Machine-learning estimates, not calculations

Within ML-estimated r2SCAN+rVV10, a Tc(10-10) [P6_3/mmc]/Sb2Te3(0001) [R-3m] junction (remark: this method failed a lab check: work of separation) is found to have a separation work of 1.8 J m-2.
a Ta2Si(112) [I4/mcm]/Ta3B2(110) [P4/mbm] junction was studied in ML-estimated r2SCAN+rVV10, where its separation work equals 5 J m-2.
Within ML-estimated r2SCAN+rVV10, a Ni3Se2(10-11) [R32]/SnO(001) [P4/nmm] junction (remark: this method failed a lab check: work of separation) is found to have a separation work of 0.6 J m-2.
the interface between Au(001) and matlockite-structured LaOCl(001) was studied in ML-estimated r2SCAN+rVV10 (remark: this method failed a lab check: a work of adhesion's change between two substrates), where its ideal work of separation (W_sep) equals 0.5 J m-2.